orthorhombic MgB$_7$ (011)/palmierite-type Sr$_3$V$_2$O$_8$ (0001) junction; ML-r²SCAN+rVV10; interface dipole 3.72 eV
Ca3Sc8Co3Cu2As9 (P3); ML-r2SCAN; spin polarisation at Fermi level -28 %